Estimates, from a fitted model

For each compound: ML-estimated band gap [eV]; ML-estimated atomic volume [Å³ per atom]; ML-estimated temperature of fusion [kelvins]
CrTe<sub>3</sub>O<sub>3</sub>F<sub>15</sub> (space group #176), 3.21 14.8 554
Rb<sub>6</sub>SeI<sub>4</sub>, 3.51 47 938
LiNb<sub>0.93</sub>Ta<sub>0.07</sub>O<sub>3</sub>, 3.86 10.6 1489
In<sub>1.7</sub>Co<sub>0.3</sub>S<sub>2.65</sub>, 1.44 22 1237
Sr<sub>4</sub>TaIrO<sub>8</sub>, 2.39 14.1 2109
Ag<sub>8</sub>SiSe<sub>6</sub>, 1.09 22 1076
Sr<sub>2</sub>Mn<sub>2</sub>Sb<sub>2</sub>O, 0.70 25 1476
Rb<sub>0.2</sub>Cs<sub>0.8</sub>HgI<sub>3</sub>, 2.55 46 589
SrW2SO9, 3.87 13.7 1110
Al<sub>0.35</sub>In<sub>0.65</sub>P, 2.20 24 1416
Bi<sub>2</sub>Te<sub>2</sub>Se<sub>0.7</sub>S<sub>0.3</sub>, 0.28 32 884
H0.15K0.85CoP3O9, 4.18 13.1 1029
Eu(IO<sub>3</sub>)<sub>3</sub>, 3.11 15.2 838
In<sub>0.03</sub>TePb<sub>0.97</sub>, 0.34 33 1168
ZnIn<sub>2</sub>Se<sub>3.3</sub>Te<sub>0.7</sub>, 1.71 28 1286
TlO, 1.43 17.6 970